Estimates from a network trained on simulations (not first-principles results)

| Crystal | Symmetry | Functional | Shear modulus [GPa] |
|---|---|---|---|
| VAgAl | P4/nmm, no. 129 | ML-r2SCAN | 58 |
| YSc2NiCu2Zn3 | Amm2, no. 38 | ML-r2SCAN | 29.2 |
| Ru3F5O16 | P-421m, no. 113 | ML-r2SCAN | 16.2 |
| Ca3ZnRhO6 | R-3c, no. 167 | ML-r2SCAN | 58 |
| Ca2MnTaO6 | P-1 | ML-r2SCAN+U | 83 |
| CdCaAsBr | Pna21 | ML-r2SCAN | 11.6 |
| AuZn3 | Cm, no. 8 | ML-r2SCAN | 38.3 |
| Ti6TaAu9 | Pbam | ML-r2SCAN | 53 |
| CaCu4Ga2 | P42/mnm, no. 136 | ML-r2SCAN | 37.0 |
| Sc11Mn3Cr4Si20 | P1, no. 1 | ML-r2SCAN | 86 |
| Ba4SrInPt4 | Immm, no. 71 | ML-r2SCAN | 16.5 |
| NiGa4Al5 | P4/mmm, no. 123 | ML-r2SCAN | 19.9 |
| Ga7Te | Cmcm, no. 63 | ML-r2SCAN | 13.8 |
| Zr5C4N | R-3m, no. 166 | ML-r2SCAN | 180 |
| Zr2Mn3Pt15 | R-3m, no. 166 | ML-r2SCAN | 84 |
| Mg3Hf2In3 | Pmmm | ML-r2SCAN | 53 |
| Li3Sn5 | I4/mmm | ML-r2SCAN | 14.5 |
| Ba7Sr4Ca4MgTe4S12 | C2, no. 5 | ML-r2SCAN+rVV10 | 27.8 |
| AlCr(BO3)2 | R-3, no. 148 | ML-r2SCAN+U | 140 |
| CeTc4P2 | P42/mnm, no. 136 | ML-r2SCAN | 96 |
| La5Sn3Br | Cmmm | ML-r2SCAN | 27.2 |
| La4Bi2AsS | P2/m | ML-r2SCAN+rVV10 | 36.9 |
| As2MgZrO6 | P21/c, no. 14 | ML-r2SCAN+U | 51 |
| Cs2AgHgAsSe | P-3m1, no. 164 | ML-r2SCAN+rVV10 | 9.7 |
| Cr2Mg | I4/mmm, no. 139 | ML-r2SCAN | 71 |
| KLa8 | Pbca, no. 61 | ML-r2SCAN | 10.9 |
| Y2PBr2 | R-3m, no. 166 | ML-r2SCAN+D4 | 17.5 |
| ZrNiAl2 | R-3m, no. 166 | ML-r2SCAN | 92 |
| Ba40AlIn7P32 | Pmmm, no. 47 | ML-r2SCAN | 20.2 |
| La3MgAl2Zn4Ga2Co4 | C2/m, no. 12 | ML-r2SCAN | 36.0 |
| Ti4MoAl3 | P4/mmm | ML-r2SCAN | 56 |
| Ca6SbAs3 | P21/m, no. 11 | ML-r2SCAN | 20.8 |